Neural-network predictions for real and hypothetical materials (not simulated directly)

ML-r2SCAN+rVV10 with HSE06 band edges predicts that an Ag antisite on the Sn site in Ag3SnSb3Pb2Se9 (space group P2/c) (remark: further charges may be stable) has a (0/1-) defect level above the top of the valence band of 0.00 eV.
ML-hybrid DFT (HSE06) gives a vacancy on the W sublattice in tungsten sulfoselenide (space group P-6m2) (remark: further charges may be stable) a (0/1-) defect level above the top of the valence band of 0.83 eV.
ML-hybrid DFT (HSE06) predicts that a Se atom occupying a S lattice site in Cd4SiS6 (space group Cc) (remark: further charges may be stable) has a (0/1-) defect level above the top of the valence band of 2.93 eV.
ML-r2SCAN with HSE06 band edges predicts that Ta vacancy in AlTa3N6 (space group P21/c) (remark: further charges may be stable) has a (0/1-) defect level above the top of the valence band of 1.14 eV.
ML-r2SCAN with HSE06 band edges predicts that a Mg atom occupying a Sn lattice site in intermetallic KSnBi (space group Imm2) (remark: further charges may be stable) has a (0/1-) defect level above the top of the valence band of 0.48 eV.
ML-DD-RSH-CAM gives a vacancy on the S sublattice in Tl3BS3 (space group Pnma) (remark: further charges may be stable) a (0/1-) defect level above the top of the valence band of 1.97 eV.
ML-r2SCAN with HSE06 band edges predicts that Mo on As's site in ZnGeAs2 (space group I-42d) (remark: further charges may be stable) has a (0/1-) defect level above the top of the valence band of 0.55 eV.
ML-DD-RSH-CAM gives Mo on Y's site in YAgZrS4 (space group Imma) (remark: further charges may be stable) a (0/1-) defect level above the top of the valence band of 1.72 eV.
ML-r2SCAN with HSE06 band edges predicts that an Ir atom occupying an O lattice site in potassium tetrathionate (space group Cc) (remark: further charges may be stable) has a (0/1-) defect level above the top of the valence band of 2.85 eV.
ML-r2SCAN with HSE06 band edges predicts that N on Se's site in Tm2SeO6 (space group P212121) (remark: further charges may be stable; 4f levels left out) has a (0/1-) defect level above the top of the valence band of 2.36 eV.
ML-r2SCAN+rVV10 with HSE06 band edges gives a Br atom occupying a Cl lattice site in AsSe2Cl (space group P4/nbm) (remark: further charges may be stable) a (0/1-) defect level above the top of the valence band of 1.73 eV.
ML-r2SCAN with HSE06 band edges gives a K atom occupying a Ba lattice site in SnBaSi3O9 (space group P-6c2) (remark: further charges may be stable) a (0/1-) defect level above the top of the valence band of 1.35 eV.
ML-DD-RSH-CAM gives a F atom occupying a Se lattice site in barium diselenide (space group C2/c) (remark: further charges may be stable) a (0/1-) defect level above the top of the valence band of 0.80 eV.
ML-hybrid DFT (HSE06) gives P vacancy in MgSnP2 (space group P41212) (remark: further charges may be stable) a (0/1-) defect level above the top of the valence band of 1.18 eV.
ML-r2SCAN with HSE06 band edges gives a N atom occupying an O lattice site in Zn2Ta2O7 (zinc tantalum oxide) (space group C2/m) (remark: further charges may be stable) a (0/1-) defect level above the top of the valence band of 1.67 eV.
ML-hybrid DFT (HSE06) gives a H interstitial defect in magnesium selenate (space group Cmcm) (remark: further charges may be stable) a (0/1-) defect level above the top of the valence band of 3.43 eV.